## a-N-Al-H-C (30 at.% Al, 27 at.% H and 11 at.% C, balance N, ρ = 2.401 g/cm³)
ML-r2SCAN+rVV10 results
remark: a learned potential made the glass
elastic modulus (E): 207 GPa

## Ra₂NbN₃ in Cmce
ML-r²SCAN results
electron effective mass m*: 0.64 m_e

## samarium/InGaAs₂(110)
ML-r²SCAN results
energy per unit interface area: -3.46 J/m^2

## amorphous silicon boron aluminum oxide (Si₀.₆₃B₀.₃Al₀.₀₇O₁.₈₁₅)
ML-r2SCAN+rVV10 results
remark: a learned potential made the glass
mass per unit volume: 2.12 g/cc

## rhodium(100)/1L tin disulfide junction
ML-r2SCAN+rVV10 results
W_ad (unrelaxed): 5.81 J/m^2

## AlSi₅Ni₂Ag₂O₁₄ in P1̄, (0 0 1) facet, from the bulk band edges
ML-HSE06 results
ionization energy: 5.99 eV

## Fe-P-La-Cr metallic glass (18 at.% P, 11 at.% La and 7 at.% Cr, balance Fe)
ML-r²SCAN results
remark: a learned potential made the glass
formation energy relative to the pure elements: -0.15 eV per atom

## RhTiF₆ in P1̄
ML-HSE06 results
estimated VBM–CBM gap: 2.63 eV